Estimated by a model fitted to DFT

wurtzite GaN in P63mc, Ge on Ga's site next to Te on N's site
functional: estimated DFT-HSE06
pairing energy (neutral pair from neutral constituents, energy cost of separating the pair): -0.57 eV

4H-SiC, complex formed by a C antisite on the Si site and a Ni interstitial defect
functional: ML-DFT-HSE06
pairing energy ((C_{Si}-Ni_{i}) (q = -1) formed from C_{Si} (q = 0) + Ni_{i} (q = -1), energy cost of separating the pair): 1.27 eV

quartz (SiO2) in P3_221, no. 154, complex formed by a C interstitial defect and a K interstitial defect
functional: ML-estimated DFT-HSE06
pairing energy (Fermi level in the middle of the gap, energy cost of separating the pair): 0.68 eV

theta-Al2O3 in C2/m, Ga on Al's site next to interstitial C
functional: surrogate DFT-HSE06
pairing energy (neutral pair from neutral constituents, energy cost of separating the pair): 0.03 eV

MgO in Fm-3m, Ag on Mg's site next to a vacancy of Mg
functional: estimated DFT-HSE06
pairing energy ((Ag_{Mg}-V_{Mg}) (q = -2) formed from Ag_{Mg} (q = 0) + V_{Mg} (q = -2), energy cost of separating the pair): 0.38 eV

wurtzite ZnO, complex formed by O-site P and a Na interstitial defect
functional: surrogate DFT-HSE06
pairing energy ((P_{O}-Na_{i}) (q = +2) formed from P_{O} (q = +1) + Na_{i} (q = +1), energy cost of separating the pair): -0.12 eV

monoclinic HfO2 in P2_1/c, no. 14, complex formed by Hf-site Sc and a K interstitial defect
functional: surrogate DFT-HSE06
pairing energy ((Sc_{Hf}-K_{i}) (q = 0) formed from Sc_{Hf} (q = -1) + K_{i} (q = +1), energy cost of separating the pair): 0.55 eV

β-Si3N4, complex formed by N-site Se and a vanadium interstitial defect
functional: ML-estimated DFT-HSE06
pairing energy ((Se_{N}-vanadium_{i}) (q = -1) formed from Se_{N} (q = -1) + vanadium_{i} (q = 0), energy cost of separating the pair): 1.26 eV

BN in F-43m, no. 216, complex formed by B-site In and N-site O
functional: estimated DFT-HSE06
pairing energy ((In_{B}-O_{N}) (q = -1) formed from In_{B} (q = 0) + O_{N} (q = -1), energy cost of separating the pair): 2.49 eV

bixbyite In2O3, complex formed by In-site Be and a Cl interstitial defect
functional: surrogate DFT-HSE06
pairing energy (neutral pair from neutral constituents, energy cost of separating the pair): 2.72 eV

rutile SnO2 in P4_2/mnm, no. 136, complex formed by Sn-site Al and O-site Si
functional: ML-estimated DFT-HSE06
pairing energy (Fermi level in the middle of the gap, energy cost of separating the pair): 3.3 eV

InGaZnO4 in P2/m, B on Zn's site next to Te on O's site, an ordered alloy
functional: ML-DFT-HSE06
pairing energy (Fermi level at the conduction band minimum, energy cost of separating the pair): 0.87 eV

β-Ga2O3 in C2/m, no. 12, complex formed by Ga-site Ba and a C interstitial defect
functional: ML-predicted DFT-HSE06
pairing energy ((Ba_{Ga}-C_{i}) (q = 0) formed from Ba_{Ga} (q = -1) + C_{i} (q = +1), energy cost of separating the pair): 0.63 eV

HfZrO4 in Pc, no. 7, complex formed by Hf-site Ba and Hf-site Be, ordered alloy
functional: surrogate DFT-HSE06
pairing energy (Fermi level at the conduction band minimum, energy cost of separating the pair): 0.3 eV

hexagonal GeO2, complex formed by Ge-site Hf and a Co interstitial defect
functional: surrogate DFT-HSE06
pairing energy (neutral pair from neutral constituents, energy cost of separating the pair): 0.43 eV

wurtzite BeO in P6_3mc, no. 186, complex formed by O-site S and Be-site Sr
functional: ML-DFT-HSE06
pairing energy ((S_{O}-Sr_{Be}) (q = +2) formed from S_{O} (q = +2) + Sr_{Be} (q = 0), energy cost of separating the pair): 2.24 eV